{"formula": "orthorhombic CaBa2Te3", "sg": "Immm, orthorhombic", "xc": "ML-r2SCAN and r2SCAN+rVV10", "static k value": 11.9}
{"formula": "Sr7HgTe7", "sg": "P4/nmm", "xc": "ML-r2SCAN and r2SCAN+rVV10", "static k value": 13.0}
{"formula": "rhombohedral Mg4CdSe5", "sg": "R3m, rhombohedral", "xc": "ML-r2SCAN", "static k value": 7.3}
{"formula": "orthorhombic Ca2SeI2", "sg": "Ibam, orthorhombic", "xc": "ML-r2SCAN and r2SCAN+rVV10", "static k value": 8.7}
{"formula": "tetragonal MgCo2O4", "sg": "I4/mmm, tetragonal", "xc": "ML-PBEsol+U", "static k value": 11.6}
{"formula": "triclinic Mn6Y3Li11Te9O40", "sg": "P-1, triclinic", "xc": "ML-r2SCAN+U and HSE06", "static k value": 13.4}
{"formula": "tetragonal BiYO2Br2", "sg": "P4mm, tetragonal", "xc": "ML-r2SCAN+U and PBEsol+U", "static k value": 25.4}
{"formula": "C13H9BrOS", "sg": "P21", "xc": "ML-HSE06", "static k value": 3.91}
{"formula": "Zn2Ge2As3P", "sg": "C2", "xc": "ML-r2SCAN", "static k value": 14.2}
{"formula": "monoclinic AlBiCaGeO6", "sg": "Pc, monoclinic", "xc": "ML-HSE06", "static k value": 32.8}
{"formula": "orthorhombic CsGeTeSe", "sg": "I212121, orthorhombic", "xc": "ML-r2SCAN and r2SCAN+rVV10", "static k value": 8.1}
{"formula": "La3SnO6", "sg": "R-3", "xc": "ML-r2SCAN", "static k value": 19.0}